Estimates, from a fitted model

# ML-estimated volume per atom [Å³/atom]
Na2Cu5MoSe3S19 22.8
Tl2TcNO2F5 16.85
V3AsS3NF11 15.78
Y2Ba2CuIrO8 14.10
Na2FeH4 10.68
Ti21Al2B6 14.70
La3FeHgS7 23.3
Ca2Ga2Se5 25.4